{"compound": "PdSb/β-Ga₂O₃ (-201) contact", "method": "ML-DFT (r2SCAN)", "interface energy per unit area [J m⁻²]": 1.40}
{"compound": "Rb2LiAsO4", "space_group": "Cmc21", "method": "ML-DFT (r2SCAN)", "high-frequency dielectric constant ε∞": 2.56}
{"compound": "(130) InGaS₃ surface", "space_group": "Cmc2₁", "method": "ML-r2SCAN+D4", "surface energy [J m⁻²]": 0.41}
{"compound": "Ca3VN3", "space_group": "Cmcm", "system": "(221) surface, from the bulk band edges", "method": "ML-hybrid DFT (HSE06)", "ionization energy [eV]": 3.28}
{"compound": "F-43m GaN (110) on Ia-3 In₂O₃ (100)", "method": "ML-r2SCAN+rVV10", "remark": "this method failed a lab check", "ideal work of separation (W_sep) [J m⁻²]": 1.76}
{"compound": "CsNdHgSb₂Te₆", "space_group": "Cmcm", "method": "ML-r2SCAN+rVV10", "remark": "4f levels left out", "predicted E_gap [eV]": 0.50}
{"compound": "Cs₂Cd(SeO₃)₂", "space_group": "R-3m", "method": "ML-DFT (r2SCAN)", "high-frequency dielectric constant ε∞": 3.13}
{"compound": "La₅Y₅Cu₄Si₃Sb₃", "space_group": "P6₃/m", "method": "ML-DFT (r2SCAN)", "G [GPa]": 36.2}